| crystal | space group | case | method | median lifetime of heat-carrying phonons [ps] |
|---|---|---|---|---|
| MnBeGaAgMo4O14 | P1 | at 300 K | ML-r2SCAN+U | 6 |
| BaPdIrO6 | P312 | at 300 K | ML-r2SCAN | 10 |
| Pb2BiVO6 | Cmc21 | at 300 K | ML-r2SCAN | 5 |
| monoclinic La2SrSnO6 | P2_1/m, monoclinic | at 300 K | ML-r2SCAN | 7 |
| triclinic LiNiPdF7 | P1, triclinic | at 300 K | ML-r2SCAN | 8 |
| Mg2NbAlO6 | Cmcm | at 300 K | ML-r2SCAN | 7 |
| rhombohedral Sr4Se3O | R-3m, rhombohedral | at 300 K | ML-r2SCAN+rVV10 | 9 |
| trigonal Sr2ScCoF9 | P3, trigonal | at 300 K | ML-r2SCAN+U | 2.9 |